Surrogate-model predictions for real and hypothetical materials (not simulated directly).

Calculations on Ti2Cr3Co (C2/m) with ML-r2SCAN meta-GGA yield a universal anisotropy index A^U of 0.254.